{"formula": "PtGe", "sg": "Pnma", "case": "(101) surface", "xc": "ML-r²SCAN+rVV10", "WF [eV]": 5.1}
{"formula": "MnPd₃Al₄", "sg": "Cmmm, orthorhombic", "case": "(041) slab", "xc": "ML-r²SCAN", "WF [eV]": 4.5}
{"formula": "Ca2Cu2Pd", "sg": "Immm", "case": "(211) surface", "xc": "ML-r²SCAN", "WF [eV]": 3.1}
{"formula": "ZrAl", "sg": "Cmcm", "case": "(100) surface", "xc": "ML-r²SCAN+rVV10", "WF [eV]": 3.1}